Surrogate-model predictions

Formula; Theory; Remark; Interfacial work of separation [J/m²]
Pm-3m TmTl(100) on Fd-3m Si(100); surrogate r2SCAN+rVV10; this method failed a lab check: work of separation; 3.61
interface between Fe(110) and AlN(10−10); surrogate r2SCAN+rVV10; this method failed its lab check; 2.49
hexagonal PbI2(0001)/cubic SnTe(111) interface; surrogate r2SCAN+rVV10; -; 0.24
orthorhombic Fe3Al2Si4(010)/NaCl-type InTe(110) interface; surrogate r2SCAN+rVV10; -; 1.61
interface between Cu(001) and IrSi(011); surrogate r2SCAN+rVV10; this method has passed no lab check, and failed one on pairs that react; 3.09
interface between Y(0001) and AlN(11−20); surrogate r2SCAN+rVV10; this method failed its lab check; 2.38
rhombohedral perovskite LaCuO3(10-14)/tetragonal MgF2(100) interface; surrogate r2SCAN+rVV10; this method failed a lab check: work of separation; 1.22
Fm-3m LaMg3(110) on Fm-3m ZrB12(110); surrogate r2SCAN+rVV10; -; 3.96
Pna21 BiInO3(100) on P-43m Cu3TaSe4(110); surrogate r2SCAN+rVV10; -; 0.86
β-Co(111)/orthorhombic TiSi(001) interface; surrogate r2SCAN+rVV10; -; 3.66
cubic InSb(110)/cubic PbTiO3(100) interface; surrogate r2SCAN+rVV10; -; 0.45
hexagonal LaCu2(0001)/C15 PrPt2(111) interface; surrogate r2SCAN+rVV10; -; 2.81